Approximate values: calculated results with some random noise added.

Our approximate r²SCAN+rVV10 estimate of the separation work for CuAu(101) on Y2O3(110) (bixbyite structure) (remark: this method failed a lab check: a work of adhesion's change between two substrates) is 0.84 J m-2.
The approximate r²SCAN functional places the E(solute at interface) − E(solute in bulk GaAs) for boron sitting on aluminum or gallium sites where the Al<sub>0.25</sub>Ga<sub>0.75</sub>As layer meets the underlying GaAs(001) (1.56×10¹⁴ atoms/cm²) at 0.04 eV.
Entry for a defect pair of substitutional Ca on the Zr site and substitutional Mg on the Zr site (Ca<sub>Zr</sub>–Mg<sub>Zr</sub>) in monoclinic ZrO<sub>2</sub> (P2<sub>1</sub>/c) (remark: the host may rearrange around Ca_Zr–Mg_Zr(-2)): approximate HSE (2-/4-) CTL below the CBM = 3.39 eV.
The approximate r²SCAN data give the migration energy barrier along the [1 0 0] direction for Cu interstitial migration in ordered ferroelectric HfZrO<sub>4</sub> (1+ charge state) as 0.62 eV.
At the approximate r²SCAN level, the energy of segregation per defect for the C-decorated Σ19(116) Mo grain boundary (boundary model 2, interstitial site 1) is about -1.5 eV.
Turning to a defect pair of substitutional Si on the Hf site and a Zr monovacancy (Si<sub>Hf</sub>–V<sub>Zr</sub>) in HfZrO<sub>4</sub> (Pc, ordered mixed crystal) (remark: the host may rearrange around Si_Hf–v_Zr(-1); Si_Hf–v_Zr can rearrange into a lower defect), the approximate HSE metastable (1-/2-) CTL above the VBM amounts to 1.89 eV.
For Se in place of N at the interface of AlN on GaN(0001) (2.85×10¹⁴ per cm²), the site energy when replacing nitrogen in the interior of GaN, with the main interface site taken as zero at the approximate HSE level of theory is -0.1 eV.
For a system consisting of a Σ7(0001) twist GB in ruthenium containing substitutional sulfur at the expanded site, the approximate r²SCAN energy of segregation per defect is about -2.01 eV.
The approximate r²SCAN+rVV10 with HSE06 band edges ΔE<sub>c</sub> (InSe relative to HfS<sub>2</sub>) for 1L-InSe/1L-HfS<sub>2</sub> is about 1.32 eV.
We consider diffusion of Mo-site Ti via Mo vacancies in bcc Mo, for which the approximate r²SCAN Q<sub>d</sub> is 4.08 eV.
Note on Bi replacing As at the interface between Al<sub>0.25</sub>Ga<sub>0.75</sub>As and the GaAs(001) substrate (1.56×10¹⁴ atoms/cm²): E(solute at interface) − E(solute in bulk GaAs) with approximate HSE is about 0.00 eV.
Estimated metastable (2-/3-) CTL below the CBM for a defect pair of substitutional Si on the Hf site and substitutional Sr on the Hf site (Si<sub>Hf</sub>–Sr<sub>Hf</sub>) in monoclinic HfO<sub>2</sub> (P2<sub>1</sub>/c) (approximate HSE): 0.5 eV.
The approximate r²SCAN value of the energy at the substitutional site in the second Ge atomic layer relative to the main interface site for Be in place of Ge or Si at the interface of Si0.5Ge0.5 on Ge(001) (1.55×10¹⁴ per cm²) (remark: the alloy is an ordered stand-in) is about 0.02 eV.
